These calculated values have been blurred a little, so none is exact.

Question: For the Si/amorphous Co0.50Si0.50 interface (sample 1) with In in place of Si at site 2 of layer 1 (neighboring atoms: 3 Co and 4 Si), what is the ΔΦBn in approximate r2SCAN (VASP, unrelaxed, k points: 4, spin orbit: False)? Answer: 0.02 eV.
We consider S migration by the interstitial mechanism in BeO (P63mc, wurtzite, charge -2), for which the approximate DFT (r2SCAN) energy barrier for three-dimensional migration is 3.32 eV.
Note that the approximate DFT (r2SCAN) solute segregation energy ΔE_seg referenced to a bulk-like site in Ge for bismuth occupying the germanium site at the interface of GaAs grown on (110)-oriented germanium (1.46×10¹⁴ per cm²) is 0.02 eV.
According to approximate hybrid DFT (HSE06), the (+/-) defect level above the top of the valence band for the Al-O pair (Al_Zn–O_i) in ZnGaInO4 (P2/m, no. 10, an ordered alloy) equals about 2.0 eV.
